Surrogate-model predictions

Calculations on rhombohedral Ni3S2 (10-11) on top of marcasite-type NiSb2 (101) with ML-predicted r2SCAN+rVV10 yield a W_sep of 1 J m-2.
Calculations on tetragonal HfH2 (101) on top of anti-ThCr2Si2-type La2BiO2 (103) with ML-predicted r2SCAN+rVV10 yield a W_sep of 1.3 J m-2.
With ML-predicted r2SCAN+rVV10, we obtain for α-W (100) on top of tetragonal RbN3 (001) (remark: this method failed a lab check: work of separation) a W_sep of 1.8 J m-2.
Calculations on cubic VN (100) on top of cubic SrS (100) with ML-predicted r2SCAN+rVV10 (remark: this method failed a lab check: work of separation) yield a W_sep of 0.7 J m-2.
With ML-predicted r2SCAN+rVV10, we obtain for cubic HoTe (100) on top of C15 MgCu2 (100) a W_sep of 1.5 J m-2.
With ML-predicted r2SCAN+rVV10, we obtain for cubic TiCoSb (110) on top of zinc-blende ZnTe (100) a W_sep of 1.5 J m-2.
With ML-predicted r2SCAN+rVV10, we obtain for rhombohedral RbLaS2 (10-14) on top of cubic SiC2N4 (110) a W_sep of 0.4 J m-2.
With ML-predicted r2SCAN+rVV10, we obtain for Pm-3m UO3(110) on Cmc21 Sr2Nb2O7(010) a W_sep of 0.8 J m-2.